Predictions of a model fitted to DFT for possibly hypothetical materials

ML-r²SCAN+rVV10 with HSE06 band edges run on YB₁₂(111)/SrIn₂P₂(0001) interface (remark: this method failed a lab check) finished: n-type Schottky barrier = 1.02 eV
ML-r²SCAN+rVV10 with HSE06 band edges run on Ti₃AlN(111)/CaZrO₃(100) interface (remark: this method failed a lab check) finished: n-type Schottky barrier = 0.91 eV
ML-r²SCAN+rVV10 with HSE06 band edges run on P4/mmm TiAl(110) on P4/nmm Ba2OTe(001) (remark: this method failed a lab check) finished: n-type Schottky barrier = 0.31 eV
ML-r²SCAN+rVV10 with HSE06 band edges run on P63/mmc Ti3Al(0001) on I4/mmm PbF4(001) (remark: this method failed a lab check) finished: n-type Schottky barrier = -0.01 eV
ML-r²SCAN+rVV10 with HSE06 band edges run on Ag(100)/CdSiAs₂(101) interface (remark: this method failed a lab check) finished: n-type Schottky barrier = 0.84 eV
ML-r²SCAN+rVV10 with HSE06 band edges run on MgPd(100)/AgIn₅Se₈(001) interface (remark: this method failed a lab check) finished: n-type Schottky barrier = 0.27 eV
ML-r²SCAN+rVV10 with HSE06 band edges run on Pt₃Ge(101)/Nb₂O₅(100) interface (remark: this method failed a lab check) finished: n-type Schottky barrier = 0.59 eV
ML-r²SCAN+rVV10 with HSE06 band edges run on Ag(100)/MgAl₂O₄(100) interface (remark: this method failed a lab check) finished: n-type Schottky barrier = 3.05 eV
ML-r²SCAN+rVV10 with HSE06 band edges run on hexagonal C(0001)/SrO(100) interface (remark: this method failed a lab check) finished: n-type Schottky barrier = 3.96 eV
ML-r²SCAN+rVV10 with HSE06 band edges run on C2/m CoGe(001) on P63/mmc MoTe2(0001) (remark: this method failed a lab check) finished: n-type Schottky barrier = 0.41 eV
ML-r²SCAN+rVV10 with HSE06 band edges run on Pt(100)/LaNbO₄(110) interface, lattice match 3 (remark: this method failed a lab check) finished: n-type Schottky barrier = 2.91 eV
ML-r²SCAN+rVV10 with HSE06 band edges run on GdSb(100)/ZnAl₂O₄(110) interface (remark: this method failed a lab check; 4f levels left out) finished: n-type Schottky barrier = 2.02 eV